# Properties predicted by machine learning for possibly hypothetical materials (not calculations)

## Bi22.1Al10.9Ge5.8O61.2 glass
ML-r²SCAN+rVV10 results
remark: a learned potential made the glass
Young's modulus: 60 GPa

## amorphous W47Si41Zr12 oxynitride with 28% N
ML-r²SCAN+rVV10 results
remark: a learned potential made the glass
Young's modulus: 89 GPa

## Mg37.6Ti8.3O54.1 glass
ML-r²SCAN+rVV10 results
remark: a learned potential made the glass
Young's modulus: 123 GPa

## amorphous Ti47Al33Ca20 oxide
ML-r²SCAN+rVV10 results
remark: a learned potential made the glass
Young's modulus: 112 GPa

## barium-arsenic-antimony glass (52 at.% Ba, 12 at.% As and 36 at.% Sb)
ML-r²SCAN+rVV10 results
remark: a learned potential made the glass
Young's modulus: 28.7 GPa

## germanium-silicon-tellurium glass (31 at.% Ge, 40 at.% Si and 29 at.% Te)
ML-r²SCAN+rVV10 results
remark: a learned potential made the glass
Young's modulus: 54 GPa

## gallium-silicon-tellurium-selenium glass (15 at.% Ga, 6 at.% Si, 62 at.% Te and 17 at.% Se)
ML-r²SCAN+rVV10 results
remark: a learned potential made the glass
Young's modulus: 20.5 GPa

## germanium-tellurium glass (64 at.% Ge and 36 at.% Te)
ML-r²SCAN+rVV10 results
remark: a learned potential made the glass
Young's modulus: 39.5 GPa

## non-crystalline zinc-cobalt-nickel (57 at.% Zn, 23 at.% Co and 20 at.% Ni)
ML-DFT-r2SCAN results
remark: a learned potential made the glass; the modulus is about 15% above a fully relaxed glass's
Young's modulus: 97 GPa

## Si20.6Ca9.9Hf4.6Na3.1O61.8 glass
ML-r²SCAN+rVV10 results
remark: a learned potential made the glass
Young's modulus: 73 GPa

## amorphous Al46Zr37Zn10Ga7 oxide
ML-r²SCAN+rVV10 results
remark: a learned potential made the glass
Young's modulus: 137 GPa

## Sn13.5Ti9.2Ga6.4In6.4O64.5 glass
ML-r²SCAN+rVV10 results
remark: a learned potential made the glass
Young's modulus: 122 GPa